# Neural-network predictions for possibly hypothetical materials (not calculations)

Q: What does ML-DFT (r2SCAN) give for Au1 Hf2 Ir2 (P4/mbm)?
A: The incompressibility is 201 GPa.

Q: What does ML-hybrid DFT (HSE06) give for Ba2Sr6Cu6Bi12Rh9 (R3)?
A: The estimated Eg is 0.00 eV.

Task: estimate the ML-hybrid DFT (HSE06) result for Ba2SnVO6 (I4/mmm).
Answer: estimated Eg 2.78 eV

Q: What does ML-DFT (r2SCAN) give for Ge1 Mo1 Rh6 (P-6m2)?
A: The shear modulus μ is 108 GPa.

Task: estimate the ML-DFT-PBEsol result for LiAl3In16Rh2 (Fm-3m).
Answer: electrical resistivity at 300 K 41.1 μΩ-cm

Q: What does ML-HSE06 + spin-orbit coupling give for the interface of Si0.9375Sn0.0625 with Si0.25Ge0.6875Sn0.0625, coherently strained to (001)-oriented Si (remark: this method failed a lab check)?
A: The VBO (first layer − the second layer) is -0.68 eV.

Task: estimate the ML-r²SCAN+rVV10 with HSE06 band edges result for a K atom occupying a La lattice site in La1 Li3 P2 (Pc) (in the growth environment that most promotes this defect) (remark: further charges may be stable).
Answer: formation energy (EF = Eg/2) 1.27 eV

Q: What does ML-DFT (r2SCAN) give for Sc2Ti8Nb3V2Ru (P2)?
A: The bare plasma frequency ωpl is 1.99 eV.